Machine-learning estimates, not calculations

surrogate r²SCAN+rVV10 run on P6/mmm CoSn(20-21) on P63/mmc NiSb(10-10) finished: work of separation = 1.64 J/m2
surrogate r²SCAN+rVV10 run on Nb₂GaC (10-10) on top of Ba₃SnO (110) finished: work of separation = 1.01 J/m2